Estimates for ideal, clean interfaces

ML-estimated r²SCAN+rVV10 predicts that the NbP(001) [I4$_{1}$md]/Pt(100) [Fm$\bar{3}$m] interface has a work of separation W$_{sep}$ of 5.5 J m-2.
ML-estimated r²SCAN+rVV10 predicts that the MgB$_{2}$(10$\bar{1}$1) [P6/mmm]/NbN(100) [Fm$\bar{3}$m] interface has a work of separation W$_{sep}$ of 2 J m-2.
ML-estimated r²SCAN+rVV10 gives Pm-3n Nb3Sn(111) on R-3m MgAl2Se4(0001) (remark: this method failed a lab check: work of separation) a work of separation W$_{sep}$ of 0.7 J m-2.
ML-estimated r²SCAN+rVV10 gives the PtTe(0001) [R$\bar{3}$m]/HgCdTe$_{2}$(001) [P$\bar{4}$m2] [zincblende (100)] interface (remark: this method failed a lab check: work of separation) a work of separation W$_{sep}$ of 0.3 J m-2.
ML-estimated r²SCAN+rVV10 gives the W(110) [Im$\bar{3}$m]/LaCuOSe(101) [P4/nmm] interface (remark: this method failed a lab check: work of separation) a work of separation W$_{sep}$ of 2 J m-2.
ML-estimated r²SCAN+rVV10 predicts that the C(0001) [P6$_{3}$/mmc]/RbSmSe$_{2}$(0001) [R$\bar{3}$m] interface (remark: this method failed a lab check: work of separation) has a work of separation W$_{sep}$ of 0.2 J m-2.
ML-estimated r²SCAN+rVV10 predicts that the Ni(111) [Fm$\bar{3}$m]/InF$_{3}$(01$\bar{1}$2) [R$\bar{3}$c] interface (remark: this method failed a lab check: work of separation) has a work of separation W$_{sep}$ of 1 J m-2.
ML-estimated r²SCAN+rVV10 predicts that the IrO$_{2}$(110) [P4$_{2}$/mnm]/BaAgP(0001) [P6$_{3}$/mmc] interface (remark: this method failed a lab check: work of separation) has a work of separation W$_{sep}$ of 1.5 J m-2.
ML-estimated r²SCAN+rVV10 predicts that I4/mmm TiAl3(001) on Fd-3m ZrMo2(100) has a work of separation W$_{sep}$ of 4.2 J m-2.
ML-estimated r²SCAN+rVV10 predicts that the Zr$_{5}$Si$_{3}$(10$\bar{1}$0) [P6$_{3}$/mcm]/Ta$_{4}$AlC$_{3}$(0001) [P6$_{3}$/mmc] interface has a work of separation W$_{sep}$ of 4.5 J m-2.
ML-estimated r²SCAN+rVV10 predicts that the SnO$_{2}$(100) [P4$_{2}$/mnm]/CaCN$_{2}$(11$\bar{2}$0) [R$\bar{3}$m] interface has a work of separation W$_{sep}$ of 0.8 J m-2.
ML-estimated r²SCAN+rVV10 gives the Ti$_{2}$AlC(0001) [P6$_{3}$/mmc]/Cu$_{3}$PSe$_{4}$(110) [Pmn2$_{1}$] interface (remark: this method failed a lab check: work of separation) a work of separation W$_{sep}$ of 3.4 J m-2.
ML-estimated r²SCAN+rVV10 predicts that the CaAg(001) [Cmcm]/ThO$_{2}$(111) [Fm$\bar{3}$m] interface (remark: this method failed a lab check: work of separation) has a work of separation W$_{sep}$ of 0.9 J m-2.
ML-estimated r²SCAN+rVV10 gives the Na$_{2}$HgO$_{2}$(001) [I4/mmm]/Ca$_{2}$SnO$_{4}$(101) [Pbam] interface a work of separation W$_{sep}$ of 0.7 J m-2.
ML-estimated r²SCAN+rVV10 predicts that the TaNi$_{2}$(001) [I4/mmm]/RbN$_{3}$(101) [I4/mcm] interface (remark: this method failed a lab check: work of separation) has a work of separation W$_{sep}$ of 0.7 J m-2.
ML-estimated r²SCAN+rVV10 predicts that the LiGa(111) [Fd$\bar{3}$m]/Ni$_{2}$Si(001) [Pnma] interface has a work of separation W$_{sep}$ of 2.2 J m-2.